# Estimates from a network trained on simulations for possibly hypothetical materials

SrBe4O5 (C2) by ML-HSE06 => ion-clamped dielectric constant 2.93
LiAg3HfTe4 (P-43m) by ML-r²SCAN and r²SCAN+rVV10 => ion-clamped dielectric constant 6.05
Sr4CaMgU2O12 (P21/c) by ML-HSE06 => ion-clamped dielectric constant 3.66
HgZn4Te4Se (Imm2) by ML-HSE06 => ion-clamped dielectric constant 7.77
LiNbO3 (R-3) by ML-r²SCAN => optical dielectric constant calculated with r2SCAN 4.17
Sr2HgF6 (P-3m1) by ML-r²SCAN0 => ion-clamped dielectric constant 2.40
kesterite Ag2ZnGeSe4 by ML-HSE06 => ion-clamped dielectric constant 7.29
Zn2TiON2 (P63mc) by ML-HSE06 => ion-clamped dielectric constant 5.50
Sr3Fe3TaSi2S14 (P-421m) by ML-HSE06 => ion-clamped dielectric constant 5.55
Mg6Po3Se2S (C2/m) by ML-r²SCAN and r²SCAN+rVV10 => ion-clamped dielectric constant 8.1
Rb2ZrMo3O12 (C2/c) by ML-r²SCANh => ion-clamped dielectric constant 3.20
LuSbSe3 (P-31m) by ML-r²SCAN => optical dielectric constant calculated with r2SCAN 10.3
Mo3B4O15 (Pm) by ML-r²SCAN => ion-clamped dielectric constant 3.48
Bi2ZnMnO6 (R3) by ML-HSE06 => ion-clamped dielectric constant 6.59
Si10H24SnCl2O4S2 (P-1) by ML-HSE06 => ion-clamped dielectric constant 2.83
RbZnFeF6 (P-31c) by ML-HSE06 => ion-clamped dielectric constant 2.06